Formula, Space group, System, Functional, Remark, ε(+1/0) − Ev [eV]
InGa₇O₁₂, "P-1, No. 2", O-site F, ML-HSE06, further charges may be stable, 3.95